Approximate values: calculated results with some random noise added.

According to approximate r2SCAN (VASP, relaxed), the change in electron Schottky barrier height for substitutional Al on Si site 5 (7 Ti and 1 Si neighbors) in the film of the amorphous Ti₀.₅₀Si₀.₅₀/Si contact (sample 9) equals -0.10 eV.
Estimated change in electron Schottky barrier height for Ga for Si in plane 3 (site 1, with 4 Si as neighbours) at a contact of amorphous Ti0.33Si0.67 on Si, sample 1 (approximate r2SCAN (VASP, relaxed)): 0.4 eV.
For the As-for-Si substitution in layer 1 of wide a-Ti₀.₅₀Si₀.₅₀/Si interface sample 4 (site 6, NN: 4 Ti + 3 Si), the approximate HSE06+SOC change in electron Schottky barrier height is about 0.1 eV.
Estimated change in electron Schottky barrier height for substitutional In on Si site 1 (4 Ti and 2 Si neighbors) in the film of the amorphous Ti₀.₅₀Si₀.₅₀/Si contact (sample 16) (approximate r2SCAN (VASP, relaxed, spin orbit: False)): about 0.0 eV.
In the approximate r2SCAN (VASP, relaxed, spin orbit: False) description of antimony replacing silicon at site 1 (surrounded by 3 Ge and 1 Si) in atomic layer 5 of sample 16 of an amorphous Ti₀.₅₀(Si,Ge)0.50 contact on Si₀.₅Ge₀.₅, the change in electron Schottky barrier height is about -1.00 eV.
Method: approximate r2SCAN (VASP, unrelaxed, k points: 4, spin orbit: False); property: change in electron Schottky barrier height; structure: the indium impurity occupying germanium site 3 in plane 5, surrounded by 2 Ge and 2 Si, at an amorphous Ti₀.₅₀(Si,Ge)0.50 contact on Si₀.₅Ge₀.₅ (sample 10); value: 0.80 eV.
Evaluating the change in electron Schottky barrier height for Sb substituting for Si in plane 2 (site 4, 4 Si neighbors) at the a-Mo₀.₃₃Si₀.₆₇/Si interface, sample 2 with approximate r2SCAN (Ansatz, on VASP's structure, spin orbit: False) gives about -0.26 eV.
In the case of substitutional As on Si site 7, coordinated by 7 Ti, 2 Ge and 1 Si, in the amorphous layer at the Ti₀.₅₀(Si,Ge)0.50/Si₀.₅Ge₀.₅ interface (wide sample 3), the change in electron Schottky barrier height from approximate r2SCAN (VASP, relaxed) is 0.0 eV.
In this work, the change in electron Schottky barrier height for Se for Si in plane 1 (site 1, with 4 Si as neighbours) at a contact of amorphous Ni0.50Si0.50 on Si, sample 3 at the approximate HSE06 (VASP, unrelaxed) level is about -0.93 eV.
Using approximate r2SCAN (VASP, relaxed), we find that the change in electron Schottky barrier height for substitutional B on Si site 11 (7 Ti and 2 Si neighbors) in the film of the amorphous Ti₀.₅₀Si₀.₅₀/Si contact (sample 7) is about -0.04 eV.
For gallium replacing silicon at site 1 (surrounded by 2 Ge and 2 Si) in atomic layer 4 of sample 14 of an amorphous Ti₀.₅₀(Si,Ge)0.50 contact on Si₀.₅Ge₀.₅, approximate r2SCAN (VASP, unrelaxed, k points: 8) gives the change in electron Schottky barrier height as 0.66 eV.
